Surrogate-model predictions

| compound | method | remark | result |
|---|---|---|---|
| film of D03 Fe3Si(111) on hexagonal WC(10-10) | ML-predicted r²SCAN+rVV10 | - | work per unit area to separate the interface into two free surfaces 4.77 J m-2 |
| film of hexagonal V2AlC(0001) on TaN(10-10) [P-6m2] | ML-predicted r²SCAN+rVV10 | - | work per unit area to separate the interface into two free surfaces 4.62 J m-2 |
| film of B2 YAg(100) on tetragonal Ba3SiO5(001) | ML-predicted r²SCAN+rVV10 | this method failed a lab check: work of separation | work per unit area to separate the interface into two free surfaces 1.26 J m-2 |
| Fm-3m Pt(111) on Cmc21 Al4CO4(110) | ML-predicted r²SCAN+rVV10 | this method failed a lab check: work of separation | work per unit area to separate the interface into two free surfaces 1.14 J m-2 |
| Pm-3m YAg(110) on Fd-3m ZrW2(110) | ML-predicted r²SCAN+rVV10 | - | work per unit area to separate the interface into two free surfaces 3.19 J m-2 |
| film of cubic HfN(100) on bcc Li(100) | ML-predicted r²SCAN+rVV10 | - | work per unit area to separate the interface into two free surfaces 1.47 J m-2 |
| Fm-3m Na2S(111) on R-3m Sr2NI(11-20) | ML-predicted r²SCAN+rVV10 | - | work per unit area to separate the interface into two free surfaces 0.42 J m-2 |
| film of delafossite PtCoO2(0001) on orthorhombic Ti6Ge5(110) | ML-predicted r²SCAN+rVV10 | - | work per unit area to separate the interface into two free surfaces 6.09 J m-2 |
| film of monoclinic Nb6C5(110) on cubic LaPd3(110) | ML-predicted r²SCAN+rVV10 | - | work per unit area to separate the interface into two free surfaces 3.26 J m-2 |
| film of hexagonal BaNiO3(11-20) on trigonal BeF2(10-10) | ML-predicted r²SCAN+rVV10 | - | work per unit area to separate the interface into two free surfaces 1.46 J m-2 |
| Cu(001) coating on MoB2(10−14) | ML-predicted r²SCAN+rVV10 | this method has passed no lab check, and failed one on pairs that react | reversible work per unit area to separate the interface into two free surfaces 3.19 J m-2 |
| film of cubic TmMg(110) on orthorhombic V6Si5(011) | ML-predicted r²SCAN+rVV10 | - | work per unit area to separate the interface into two free surfaces 2.83 J m-2 |
| Fm-3m Ir2P(100) on Imma Zn2SnO4(010) [spinel (110)] | ML-predicted r²SCAN+rVV10 | this method failed a lab check: work of separation | work per unit area to separate the interface into two free surfaces 2.76 J m-2 |
| Re(0001) on N-ended Ta2N(0001) (ε-Fe2N structure) | ML-predicted r²SCAN+rVV10 | this method has passed no lab check, and failed one on pairs that react | reversible work per unit area to separate the interface into two free surfaces 3.58 J m-2 |
| Tl(0001) coating on MgTiO3(0001) | ML-predicted r²SCAN+rVV10 | this method failed a lab check: a work of adhesion's change between two substrates | reversible work per unit area to separate the interface into two free surfaces 0.67 J m-2 |
| film of tetragonal CdSnAs2(101) on c-BN(110) | ML-predicted r²SCAN+rVV10 | - | work per unit area to separate the interface into two free surfaces 0.33 J m-2 |